ML-r2SCAN with HSE06 band edges gives P on S's site in BaCu2GeS4 in P3121 (in the growth that favours it most) (remark: further charges may be stable) a midgap formation energy of 1.08 eV. an ML model of the study of a defect (r2SCAN, against HSE06's band edges, with one trapped carrier's self-interaction removed) gives a Sc substitutional on Cr in SrCr2O6 in C2/m, no. 12 (remark: further charges may be stable) a defect formation enthalpy at mid-gap E_F under the growth conditions most favourable to the defect of 2.81 eV. ML-r2SCAN with HSE06 band edges predicts that a Cd substitutional on Cu in velikite (Cu2HgSnS4) (Δμ at the growth limit of lowest defect ΔH_f) (remark: further charges may be stable) has a midgap formation energy of 0.20 eV. ML-r2SCAN with HSE06 band edges gives a Hf-on-Sr antisite defect in strontium hafnium selenide in Pnma, no. 62 (Δμ at the growth limit of lowest defect ΔH_f) (remark: further charges may be stable) a midgap formation energy of 0.07 eV. ML-r2SCAN with HSE06 band edges gives a C substitutional on As in cobalt diarsenide in P21/c, no. 14 (Δμ at the growth limit of lowest defect ΔH_f) (remark: further charges may be stable) a midgap formation energy of 3.46 eV. ML-r2SCAN with HSE06 band edges gives Al on Zn's site in CdZnGe2P4 in I-4 (in the growth that favours it most) (remark: further charges may be stable) a midgap formation energy of 0.23 eV. ML-r2SCAN with HSE06 band edges predicts that a Sc substitutional on Ca in Ca3GeO in Pm-3m, no. 221 (Δμ at the growth limit of lowest defect ΔH_f) (remark: further charges may be stable) has a midgap formation energy of 0.51 eV. ML-r2SCAN with HSE06 band edges predicts that a vacant C site in C10H11N3O3 in Cc, no. 9 (Δμ at the growth limit of lowest defect ΔH_f) (remark: further charges may be stable) has a midgap formation energy of 0.44 eV. an ML model of the study of a defect (r2SCAN, against HSE06's band edges) gives a Si substitutional on vanadium in sulvanite-type copper vanadium selenide (remark: further charges may be stable) a defect formation enthalpy at mid-gap E_F under the growth conditions most favourable to the defect of 0.93 eV. ML-r2SCAN+rVV10 with HSE06 band edges predicts that a Si-on-Te antisite defect in silicon monotelluride in R3m, no. 160 (Δμ at the growth limit of lowest defect ΔH_f) (remark: further charges may be stable) has a midgap formation energy of 1.06 eV. an ML model of the study of a defect (r2SCAN+rVV10, against HSE06's band edges) gives a Fe interstitial in Sc2CCl2 in P-3m1, no. 164 (remark: further charges may be stable) a defect formation enthalpy at mid-gap E_F under the growth conditions most favourable to the defect of 0.94 eV. ML-r2SCAN+rVV10 with HSE06 band edges gives interstitial Al in LiAl2InAg2Se6 in I-42d, no. 122 (Δμ at the growth limit of lowest defect ΔH_f) (remark: further charges may be stable) a midgap formation energy of 3.06 eV. ML-r2SCAN with HSE06 band edges predicts that a Te substitutional on O in Ga3O3(AsO4) in R3m, no. 160 (Δμ at the growth limit of lowest defect ΔH_f) (remark: further charges may be stable) has a midgap formation energy of 2.36 eV. ML-r2SCAN+rVV10 with HSE06 band edges gives a Mg-on-Cd antisite defect in ordered Mg0.5Cd0.5Se in P-4m2, no. 115 (Δμ at the growth limit of lowest defect ΔH_f) (remark: further charges may be stable) a midgap formation energy of -0.02 eV. ML-r2SCAN with HSE06 band edges gives S on O's site in SnO2 in P42/mnm (in the growth that favours it most) (remark: further charges may be stable) a midgap formation energy of 2.41 eV. ML-r2SCAN with HSE06 band edges predicts that interstitial Tl in YTlSe2 in C2/m (in the growth that favours it most) (remark: further charges may be stable) has a midgap formation energy of 1.48 eV. an ML model of the study of a defect (r2SCAN+rVV10, against HSE06's band edges) predicts that a Be interstitial in germanium(IV) selenide in I-42d, no. 122 (remark: further charges may be stable) has a defect formation enthalpy at mid-gap E_F under the growth conditions most favourable to the defect of 1.73 eV. ML-r2SCAN with HSE06 band edges gives interstitial Er in RbErO2 in Pm, no. 6 (Δμ at the growth limit of lowest defect ΔH_f) (remark: further charges may be stable) a midgap formation energy of 4.28 eV. an ML model of the study of a defect (r2SCAN, against HSE06's band edges) predicts that a N substitutional on O in Sr2HfO4 in P42/ncm, no. 138 (remark: further charges may be stable) has a defect formation enthalpy at mid-gap E_F under the growth conditions most favourable to the defect of 1.27 eV. an ML model of the study of a defect (r2SCAN+rVV10, against HSE06's band edges) predicts that interstitial H in HgS in F-43m (remark: further charges may be stable) has a defect formation enthalpy at mid-gap E_F under the growth conditions most favourable to the defect of 0.43 eV. ML-r2SCAN with HSE06 band edges gives Co on U's site in K2UO4 in I4/mmm (in the growth that favours it most) (remark: further charges may be stable) a midgap formation energy of 2.52 eV. ML-r2SCAN with HSE06 band edges gives interstitial Ag in silver plumbite in C2/c, no. 15 (Δμ at the growth limit of lowest defect ΔH_f) (remark: further charges may be stable) a midgap formation energy of 1.07 eV. an ML model of the study of a defect (r2SCAN+rVV10, against HSE06's band edges) gives a B substitutional on In in indium(III) arsenide in F-43m, no. 216 (remark: further charges may be stable) a defect formation enthalpy at mid-gap E_F under the growth conditions most favourable to the defect of 1.74 eV. ML-r2SCAN with HSE06 band edges predicts that a H-on-C antisite defect in C19H14O3 in P-1, no. 2 (Δμ at the growth limit of lowest defect ΔH_f) (remark: further charges may be stable) has a midgap formation energy of 1.11 eV.